Machine-learning estimates, not calculations

compound	symmetry	case	theory	remark	ε(-2/-4) − E_V [eV]
HfZrO4	Pc	arsenic substituting for oxygen paired with substitutional lithium on the zirconium sublattice, an ordered alloy	ML-predicted HSE06	shallow levels aren't counted	3.42